Machine-learning estimates, not calculations

cubic YH₂ (111)/orthorhombic BaAg₂ (121) junction by ML-predicted r2SCAN+rVV10 => interfacial work of separation 0.97 J m⁻²
Pnnm FeSe2(101) on C2/c BiVO4(010) by ML-predicted r2SCAN+rVV10 => interfacial work of separation 0.39 J m⁻²
CuAu (101) bonded to HfSi₂ (111) (C49 type) by ML-predicted r2SCAN+rVV10 (remark: this method has passed no lab check, and failed one on pairs that react) => interfacial work of separation 2.51 J m⁻²
Pnma PtSi(011) on P63/mmc Zr3Al3C5(0001) by ML-predicted r2SCAN+rVV10 => interfacial work of separation 2.84 J m⁻²
C2/m TaSb2(20-1) on Fd-3m PrMg2(110) by ML-predicted r2SCAN+rVV10 => interfacial work of separation 2.1 J m⁻²
P-3m1 CaI2(0001) on P63/mmc SrAgP(0001) by ML-predicted r2SCAN+rVV10 => interfacial work of separation 0.39 J m⁻²
Im-3m Mo(111) on F-43m AlP(100) by ML-predicted r2SCAN+rVV10 (remark: this method failed a lab check: work of separation) => interfacial work of separation 3.59 J m⁻²
perovskite YScO₃ (001)/cubic AlAs (110) junction by ML-predicted r2SCAN+rVV10 => interfacial work of separation 2.04 J m⁻²